Estimates for ideal, clean interfaces

ML-r2SCAN+rVV10 predicts that the indium antimonide (110) (F-43m)/RbLaSe2(10-14) (R-3m) interface has a work of separation of 0.4 J/m2.